# Estimates from a network trained on simulations for known or invented materials

Compound  Symmetry  System  Method  Solution enthalpy referenced to the pure solute element [eV]
Sb  R-3m  dilute S solute  ML-r2SCAN+rVV10  0.2
Bi  #166  dilute La impurity  ML-r2SCAN+rVV10  -1.3
Au  -  dilute Te impurity  ML-r²SCAN  0.9
W  -  dilute Mn impurity  ML-r²SCAN  0.6